Machine-learning estimates for possibly hypothetical materials

formula	space group	method	γ_surf [J/m^2]
monoclinic Al5Ga5SnO17(101) slab	P2, no. 3	ML-DFT-r2SCAN	1.6
monoclinic TaNb3V4O20(110) slab	Pm, no. 6	ML-DFT-r2SCAN	0.8